Surrogate-model predictions for possibly hypothetical materials (not first-principles results).

Q: What does ML-r²SCAN+SOC give for Ba5 Ca1 Sb4 (space group C2/m)?
A: The spin splitting of the conduction band is 0.0 meV.